Estimates for ideal, clean interfaces

formula; method; remark; W_sep [J/m^2]
tetragonal CoGa3(001)/kagome CoSn(0001) interface; estimated r2SCAN+rVV10; -; 3.2
Heusler Co2MnGe(100)/SnSe(010) (Cmcm) interface; estimated r2SCAN+rVV10; this method failed a lab check: work of separation; 1.9
tetragonal ScPO4(100)/orthorhombic SrZnO2(001) interface; estimated r2SCAN+rVV10; -; 2
bcc Ta(110)/orthorhombic Ag2SeO4(011) interface; estimated r2SCAN+rVV10; this method failed a lab check: work of separation; 4.7
rock-salt TbTe(100)/orthorhombic YSi(001) interface; estimated r2SCAN+rVV10; -; 1
ZrSiO4(100)/Zn(0001) interface; estimated r2SCAN+rVV10; this method failed a lab check: a work of adhesion's change between two substrates; 0.6
pyrite-type PtAs2(100)/cubic CaSe(100) interface; estimated r2SCAN+rVV10; -; 0.6
zircon-type CaCrO4(100)/cubic RbCl(110) interface; estimated r2SCAN+rVV10; -; 0.5
Pm-3m HoHg(110) on Pbcn V2C(110); estimated r2SCAN+rVV10; -; 3.3
orthorhombic NiGe(001)/triclinic HfZrO4(101) [baddeleyite (-101)] interface; estimated r2SCAN+rVV10; this method failed a lab check: work of separation; 1.3
orthorhombic YSi(111)/tetragonal BaTiO3(100) interface; estimated r2SCAN+rVV10; this method failed a lab check: work of separation; 1.6
CrB-type TaB(010)/cubic NiAl(110) interface; estimated r2SCAN+rVV10; -; 4.3